{"formula": "VGa on amorphous HfSiO4", "xc": "ML-r2SCAN", "remark": "a learned potential made the glass", "work of separation W_sep without relaxation [J m⁻²]": 0.53}
{"formula": "Ba0.5Sr0.5TiO3/Ca0.5Pb0.5Hf0.75Ti0.25O3 on AgTaO3(001)", "xc": "an ML model of a dielectric-dependent hybrid with spin–orbit coupling", "remark": "this method failed a lab check", "CBO (Ca0.5Pb0.5Hf0.75Ti0.25O3 − Ba0.5Sr0.5TiO3) [eV]": 1.01}
{"formula": "LaGa2AlO6", "sg": "C2/c, #15", "xc": "ML-r2SCAN", "effective mass of electrons [m_e]": 0.42}
{"formula": "VNiSi", "sg": "P-62m", "xc": "ML-r2SCAN", "B0 [GPa]": 185}
{"formula": "TaNb5Mo6", "sg": "Immm, #71", "xc": "ML-r2SCAN", "formation energy from the elements [eV/atom]": -0.13}
{"formula": "CoAlGe", "sg": "P21/m", "case": "(101) surface", "xc": "ML-r2SCAN", "work function [eV]": 4.51}
{"formula": "SiO2/HfO2 (amorphous, oxide dipole layer with Sm/Ba = 75/25)", "xc": "ML-r2SCAN", "remark": "a learned potential made the glass; this method failed a lab check; the HfO2 is largely crystalline", "Vth change [V]": -0.791}
{"formula": "La2Cu2Ga", "sg": "Immm", "xc": "ML-PBEsol", "room-temperature resistivity [micro-ohm cm]": 87}